Machine-learning estimates:

* wurtzite-stannite Cu₂MgSiSe₄, lithium substitutional on magnesium (LiMg), at the chemical potential limit most favorable to the defect: ML-r2SCAN with HSE06 band edges (remark: further charges may be stable) midgap formation energy -0.29 eV
* BaGeHf₃O₉ in P6̄c2, hafnium antisite on the germanium site (HfGe), at the chemical potential limit most favorable to the defect: ML-r2SCAN with HSE06 band edges (remark: further charges may be stable) midgap formation energy 0.23 eV
* In₂SiS in I4̄2d, sulfur antisite on the silicon site (SSi), at the chemical potential limit most favorable to the defect: ML-r2SCAN with HSE06 band edges (remark: further charges may be stable) midgap formation energy 0.20 eV
* Ba₄Sr₃Ca₂Sb₆ in Cccm, strontium antisite on the calcium site (SrCa), at the chemical potential limit most favorable to the defect: ML-r2SCAN+rVV10 with HSE06 band edges (remark: further charges may be stable) midgap formation energy 0.19 eV